# Output of a DFT surrogate for possibly hypothetical materials (not first-principles results)

formula, symmetry, theory, shear modulus μ [GPa]
Li₃PaGe₂Se₆, "P1̄, #2", ML-DFT (r2SCAN), 20
LaBiScO₂, "Cmcm, #63", ML-DFT (r2SCAN), 35
V₄Fe₅, "I4/mmm, #139", ML-DFT-PBEsol, 93
DyGa₅, "P6/mmm, #191", ML-r²SCAN+rVV10, 23
CeTi2CuAgHg3, I-42m, ML-DFT (r2SCAN), 30
Na₆Li₄Zn₃Cu₂Ge₅, "P6₃/mmc, #194", ML-DFT (r2SCAN), 27
LaTiSbO₆, "P2/c, #13", ML-DFT (r2SCAN), 56
Ba₂EuTi₃Tl₃C₂O₉, "Cmcm, #63", ML-DFT (r2SCAN), 36
Na4Au2O, I4/mmm, ML-DFT (r2SCAN), 20
RhTeS, "Pnma, #62", ML-DFT-PBEsol, 47
Sc₂CoPd₄Ru, "I4/mmm, #139", ML-DFT (r2SCAN), 66
Ba₃Lu₂MoO₉, "P3̄m1, #164", ML-DFT (r2SCAN), 80
Mn5S, R32, ML-DFT (r2SCAN), 43
LaTaO, "Pnma, #62", ML-DFT (r2SCAN), 60
MgZn₂Sc₃Al₄SnSbN₁₂, "P1, #1", ML-DFT (r2SCAN), 78
FeAg, P4/mmm, ML-DFT (r2SCAN), 43
Al₄SnO₇, "Pmn2₁, #31", ML-r²SCAN+rVV10, 39
SbY₂Cu₆, "P6/mmm, #191", ML-DFT (r2SCAN), 32
Ba₂Ru₃Au, "Fmmm, #69", ML-DFT (r2SCAN), 24
Ba₃NbV₂O₉, "Cm, #8", ML-r²SCAN+U, 91
Y₅Mg₈Cu₅, "Amm2, #38", ML-DFT (r2SCAN), 22
SmMnO₃, "Pnma, #62", ML-r²SCAN+U, 76
NaAs3S5, I4/mmm, ML-r²SCAN+rVV10, 14
Sb₂As, "R3̄m, #166", ML-DFT (r2SCAN), 19
Ti36VSi17C18, P-6m2, ML-DFT (r2SCAN), 126
Pt₃Ag₅, "Cmmm, #65", ML-DFT (r2SCAN), 46
Mg₃Cd₃Zn₂S₈, "R3m, #160", ML-r²SCAN+rVV10, 21
Mo₃Mn₃B₄, "Amm2, #38", ML-DFT (r2SCAN), 188
CaY3Mg4Mn12, I-4m2, ML-DFT (r2SCAN), 39
Ni₅VO₄(GaO₃)₂, "P3̄m1, #164", ML-r²SCAN+U, 82
La₃UZn₇Ag₅, "P4mm, #99", ML-DFT (r2SCAN), 21
PbTi₂Co₃, "P4/mmm, #123", ML-DFT (r2SCAN), 65